Rough figures, taken from calculations and perturbed at random

Formula & Symmetry & System & Method & Remark & Result \\
\hline
wurtzite gallium nitride & P6$_3$mc & F-O pair (F$_{N}$–O$_{N}$) & approximate HSE06 & - & binding energy E$_b$ for neutral pair from neutral constituents (energy cost of separating the pair) 0.87 eV \\
baddeleyite-type hafnium oxide & - & F-Sr pair (F$_{O}$–Sr$_{Hf}$) & approximate HSE06 & the host may rearrange around F_O–Sr_Hf(+2); a lower state of F_O–Sr_Hf(+2) may be missing; the host may rearrange around Sr_Hf(+2) & binding energy E$_b$ for Fermi level at the host's own trapped hole's level (energy cost of separating the pair) 0.31 eV \\
zinc-blende indium phosphide & - & O-vacancy pair (O$_{P}$–Vac$_{P}$) & approximate HSE06 & the host may rearrange around O_P–v_P(0) & binding energy E$_b$ for neutral pair from neutral constituents (energy cost of separating the pair) 0.88 eV \\
beta-Ga2O3 & C2/m & C on O's site next to Fe on Ga's site & approximate HSE06 & - & binding energy E$_b$ for neutral pair from neutral constituents (energy cost of separating the pair) -0.09 eV \\
c-silicon & - & Al-B pair (Al$_{Si}$–B$_{Si}$) & approximate HSE06 & - & binding energy E$_b$ for Al$_{Si}^{-}$ + B$_{Si}^{-}$ -> (Al$_{Si}$-B$_{Si}$)$^{2-}$ (energy cost of separating the pair) -0.28 eV \\
diamond-cubic germanium & Fd-3m & N-vacancy pair (N$_{Ge}$–Vac$_{Ge}$) & approximate HSE06 & - & binding energy E$_b$ for N$_{Ge}^{0}$ + Vac$_{Ge}^{-}$ -> (N$_{Ge}$-Vac$_{Ge}$)$^{-}$ (energy cost of separating the pair) 1.46 eV \\
monoclinic zirconia & P2$_1$/c & Nb-Sc pair (Nb$_{Zr}$–Sc$_{Zr}$) & approximate HSE06 & - & binding energy E$_b$ for Nb$_{Zr}^{+}$ + Sc$_{Zr}^{-}$ -> (Nb$_{Zr}$-Sc$_{Zr}$)$^{0}$ (energy cost of separating the pair) 0.29 eV \\
4H-silicon carbide & - & Al-B pair (Al$_{Si}$–B$_{Si}$) & approximate HSE06 & - & binding energy E$_b$ for Al$_{Si}^{-}$ + B$_{Si}^{0}$ -> (Al$_{Si}$-B$_{Si}$)$^{-}$ (energy cost of separating the pair) 0.19 eV \\
2H-tungsten disulfide & P6$_3$/mmc & O-Re pair (O$_{S}$–Re$_{W}$) & approximate HSE06 & the donor level of Re_W is probably too deep & binding energy E$_b$ for E$_F$ at the VBM (energy cost of separating the pair) 0.09 eV \\
HfZrO4 & Pc & Al on Hf's site next to interstitial H, an ordered alloy & approximate HSE06 & - & binding energy E$_b$ for Al$_{Hf}^{-}$ + H$_{i}^{+}$ -> (Al$_{Hf}$-H$_{i}$)$^{0}$ (energy cost of separating the pair) 1.4 eV \\
β-silicon nitride & P6$_3$/m & vacancy-vacancy pair (Vac$_{N}$–Vac$_{Si}$) & approximate HSE06 & v_Si can rearrange into a lower defect & binding energy E$_b$ for neutral pair from neutral constituents (energy cost of separating the pair) 5.64 eV \\
alpha-quartz silica & P3$_2$21 & C-S pair (C$_{O}$–S$_{O}$) & approximate HSE06 & - & binding energy E$_b$ for C$_{O}^{0}$ + S$_{O}^{0}$ -> (C$_{O}$-S$_{O}$)$^{0}$ (energy cost of separating the pair) 0.66 eV \\